Estimates for ideal, clean interfaces

Q: What does ML-r2SCAN+rVV10 give for YCu5(10-10) [P6/mmm] on an AuZn(100) [Pm-3m] substrate?
A: The ideal work of separation (W_sep) is 3.04 J m-2.